Surrogate-model predictions

We ran surrogate DFT-HSE06 on the O self-interstitial neighboring La at the Hf position in ferroelectric orthorhombic HfO2 and found that its binding energy (positive if they attract) (between neutral defects) is 0.83 eV.

When the Ga self-interstitial neighboring Ge at the Ga position in wurtzite GaN [P63mc] is calculated with ML-predicted DFT-HSE06, the binding energy (positive if they attract) (between neutral defects) is 0.37 eV.

We ran estimated DFT-HSE06 on a Cl substitutional neighboring an Al substitutional in Si-I and found that its binding energy (positive if they attract) (Fermi level at mid-gap) is 1.83 eV.

When the O self-interstitial neighboring Cl at the O position in anatase TiO2 is calculated with ML-DFT-HSE06 (remark: shallow levels aren't counted), the transition level above valence band (+5/+3) is 0.96 eV.

We ran estimated DFT-HSE06 on Te at the O position neighboring Sn at the In position in bixbyite In2O3 and found that its binding energy (positive if they attract) (Sn_In(+1) + Te_O(+2) → Sn_In–Te_O(+3)) is -0.73 eV.

We ran estimated DFT-HSE06 on Cl at the As position neighboring Be at the Ga position in cubic GaAs and found that its binding energy (positive if they attract) (between neutral defects) is 1.67 eV.

When Br on O's site next to Fe on Zr's site in HfZrO4 [Pc] (an ordered alloy) is calculated with estimated DFT-HSE06, the binding energy (positive if they attract) (Br_O(+3) + Fe_Zr(0) → Br_O–Fe_Zr(+3)) is 0.98 eV.

We ran ML-predicted DFT-HSE06 on Sn at the Al position neighboring Nb at the Al position in α-Al2O3 (remark: shallow levels aren't counted) and found that its transition level above valence band (+1/0) is 5.37 eV.

We ran ML-estimated DFT-r2SCAN on Zr interstitial migration in AlAs [F-43m] (zinc-blende, neutral) and found that its migration barrier is 1.89 eV.

When Si on In's site next to Ta on Ga's site in CuAu-I ordered InGaAs2 [P-4m2] (an ordered alloy) is calculated with ML-estimated DFT-HSE06, the binding energy (positive if they attract) (Si_In(+1) + Ta_Ga(+1) → Si_In–Ta_Ga(+2)) is -0.22 eV.

When Ag on Zn's site next to interstitial Fe in wurtzite ZnO [P63mc] is calculated with ML-estimated DFT-HSE06, the binding energy (positive if they attract) (Ag_Zn(-1) + Fe_i(+1) → Ag_Zn–Fe_i(0)) is 1.03 eV.

We ran ML-predicted DFT-HSE06 on the O vacancy neighboring Mn at the Sn position in α-SnO [P4/nmm] and found that its binding energy (positive if they attract) (Mn_Sn(0) + v_O(+1) → Mn_Sn–v_O(+1)) is 0.57 eV.

When Ti at the W position neighboring Ag at the W position in 2H-WSe2 [P63/mmc] is calculated with surrogate DFT-HSE06, the binding energy (positive if they attract) (Ag_W(0) + Ti_W(-1) → Ag_W–Ti_W(-1)) is 0.61 eV.

When F at the O position neighboring B at the Zr position in monoclinic ZrO2 [P21/c] is calculated with estimated DFT-HSE06, the binding energy (positive if they attract) (Fermi level at the conduction band's bottom) is 0.99 eV.

We ran ML-estimated DFT-r2SCAN on Fe migration by the interstitial mechanism in MgO [Fm-3m] (rock-salt, charge +1) and found that its migration barrier is 0.29 eV.

When Sr interstitial migration in AlN [P63mc] (wurtzite, +2 charge state) is calculated with ML-predicted DFT-HSE06, the migration barrier is 1.15 eV.